All results below come from a machine-learned surrogate that estimates what the named method would give; none is a calculation or measurement. Some random noise has been added.

If ML-estimated hybrid DFT (HSE06) is used for the As-Li pair (As(O)–Li(Zn)) in B4 ZnO, the resulting pairing energy (> 0 is attractive) for neutral pair from neutral constituents is about 0.7 eV.
Property: interfacial work of separation (both surfaces relaxed, impurity retained by the one that binds it more strongly); system: the Sn(100)/V-ended V2AlC(0001) (211 MAX structure) stack with S at 3/4 monolayer coverage between the layers (remark: this method has passed no lab check, and failed one on pairs that react); ML-estimated r2SCAN+rVV10 value: 0.6 J m-2.
If ML-estimated hybrid DFT (HSE06) is used for a vacancy of Ti next to Bi on Ti's site in anatase TiO2 (I41/amd), the resulting Eb for neutral pair from neutral constituents (positive = bound) is 2.8 eV.
If you need the interfacial work of separation for Ag(111) bonded to VSi2(11-21) (C40 structure) with Cl at 0.43 monolayer coverage in between (remark: not checked against measurements), ML-estimated DFT (r2SCAN) gives 0.3 J m-2.
The predicted segregation energy per atom (most stable interface position minus a position inside the semiconductor) for one vanadium atom in an interstitial position in the interfacial region of LaGe/Si(111) (remark: an idealized interface), using ML-estimated DFT (r2SCAN), is -1.0 eV.
For the complex formed when O at an interstitial site joins the vacancy-dopant cluster SnV in diamond cubic Si (Fd-3m), we find the ML-estimated hybrid DFT (HSE06) trapping energy (energy released when the neutral cluster binds one more neutral interstitial) to be 1.8 eV.
What does ML-estimated hybrid DFT (HSE06) give for the binding energy (positive if they attract) (between neutral defects) of a vacancy of Ga next to Bi on Sb's site in zinc-blende GaSb (F-43m)? 0.7 eV.
The ML-estimated hybrid DFT (HSE06) prediction for the pairing energy (neutral defects, > 0 is attractive) of Bi substituting for O complexed with Co in an interstitial position in hexagonal lanthana (#164) is 3.87 eV.
Property: binding energy Eb (positive means attraction) for neutral pair from neutral constituents; system: the S-Cr pair (S_Se–Cr_i) in 2H-tungsten diselenide; ML-estimated hybrid DFT (HSE06) value: -0.10 eV.
Applied to the Cl_i defect at the a-Zr0.9Al0.1O1.95/Si(001) interface (remark: an idealized interface; a learned potential made the glass), ML-estimated DFT (r2SCAN) gives the interfacial segregation energy as -5.6 eV.
The ML-estimated DFT (r2SCAN) work of separation (relaxed separated slabs minus the joined interface, per unit area, with the impurity on its preferred side) for the interface between Ag(001) and PdCoO2(01-12) (delafossite structure) containing 8.1 atoms of Mg per square nanometre (remark: not checked against measurements) is 1.7 J m-2.
In this work, the interface segregation energy (lowest-energy interface site minus semiconductor bulk site) for an interface between PtGe2 and Si(110) containing an extra Ti atom between lattice sites (remark: an idealized interface) at the ML-estimated DFT (r2SCAN) level is about -2.1 eV.
ML-estimated hybrid DFT (HSE06) puts the binding energy for neutral pair from neutral constituents (energy cost of separating the pair) for the complex formed by substitutional Zn on the B site and a native N interstitial in BN (F-43m, #216) at 1.3 eV.
In ML-estimated DFT (r2SCAN), the solute segregation energy (energy with the dopant at its preferred interface site less that with it in the semiconductor) associated with the Ni interstitial located at the Si(111)/Pd2Ge (Fe2P type) boundary (remark: an idealized interface) is about -1.16 eV.
Using ML-estimated DFT (r2SCAN), we find that the relaxed work of separation (impurity left on the energetically preferred surface) for the Ga(010)/MgF2(100) (rutile structure) interface with O at 13.4 atoms per nm² (remark: not checked against measurements) is 0.7 J m-2.
With exchange and correlation described by ML-estimated hybrid DFT (HSE06), the complex binding energy (positive = bound) for neutral defects for interstitial silver next to silicon replacing beryllium in wurtzite beryllium oxide is 0.44 eV.
For diamond-cubic Ge (Fd3̄m) containing a single Zr interstitial attached to the Ga2V cluster (remark: all defects neutral), the ML-estimated hybrid DFT (HSE06) binding energy of the added interstitial is 2.2 eV.
